# Estimates from a network trained on simulations for possibly hypothetical materials (not calculations)

Cd8Te7S [F-43m], at 300 K
functional: ML-r2SCAN+rVV10
lattice thermal conductivity: 3.39 W m⁻¹ K⁻¹

AcCoSeO6 [P312], at 300 K
functional: ML-r2SCAN+U
lattice thermal conductivity: 11.0 W m⁻¹ K⁻¹

Sr2LaFeS5 [C2/c], at 300 K
functional: ML-r2SCAN+rVV10
lattice thermal conductivity: 1.10 W m⁻¹ K⁻¹

IrYSc2O8 [Cmmm], at a temperature of 300 K
functional: ML-r²SCAN
lattice thermal conductivity: 8.1 W m⁻¹ K⁻¹

Zr2TiCa3N6 [C2/m], at a temperature of 300 K
functional: ML-r²SCAN
lattice thermal conductivity: 5.8 W m⁻¹ K⁻¹

ZnYAsO [R-3m], at a temperature of 300 K
functional: ML-r²SCAN
lattice thermal conductivity: 5.2 W m⁻¹ K⁻¹

LiNaKAs [Pmn21], at a temperature of 300 K
functional: ML-r²SCAN
lattice thermal conductivity: 1.39 W m⁻¹ K⁻¹

YSbMoO6 [Pna21], at 300 K
functional: ML-r2SCAN+U
lattice thermal conductivity: 2.63 W m⁻¹ K⁻¹

BeSiSbP [Cc], at a temperature of 300 K
functional: ML-r²SCAN
lattice thermal conductivity: 49 W m⁻¹ K⁻¹

AgIn5Se8 [P-42m], at 300 K
functional: ML-r2SCAN+rVV10
lattice thermal conductivity: 1.72 W m⁻¹ K⁻¹

ZnMg3Se4 [P-43m], at a temperature of 300 K
functional: ML-r2SCAN+rVV10
lattice thermal conductivity: 15.4 W m⁻¹ K⁻¹

Fe4O3F5 [Cmcm], at 300 K
functional: ML-r2SCAN+U
lattice thermal conductivity: 6.7 W m⁻¹ K⁻¹

Bi2LaK3S6 [C2/m], at a temperature of 300 K
functional: ML-r2SCAN+rVV10
lattice thermal conductivity: 1.40 W m⁻¹ K⁻¹

Cd4TeS3 [R3m], at a temperature of 300 K
functional: ML-r²SCAN
lattice thermal conductivity: 3.7 W m⁻¹ K⁻¹

TbNaO2 [Pnma], at a temperature of 300 K
functional: ML-r²SCAN
lattice thermal conductivity: 5.2 W m⁻¹ K⁻¹

sodium nickel oxide [C2/m], at a temperature of 300 K
functional: ML-r2SCAN+U
lattice thermal conductivity: 17.9 W m⁻¹ K⁻¹